Compound & Space group & Theory & Remark & Result \\
\hline
amorphous titanium aluminum oxynitride (Al/(Ti+Al) = 0.5, N/(N+O) = 0.48) & - & ML-r2SCAN+rVV10 & a learned potential made the glass & formation energy relative to the pure elements -2.4 eV atom⁻¹ \\
amorphous SiO2/HfO2 with an oxide layer of 75% Ta and 25% Pr & - & ML-r2SCAN & a learned potential made the glass; this method failed a lab check; the HfO2 is largely crystalline & shift in threshold voltage -0.24 V \\
V2CrPd2S3O2 & P4/mmm & ML-r2SCAN & without LO-TO splitting & highest phonon wavenumber at q = 0 (without LO–TO splitting) 570 1/cm \\
MgVRhPt & F-43m & ML-HSE06 & - & estimated energy gap 0.0 eV \\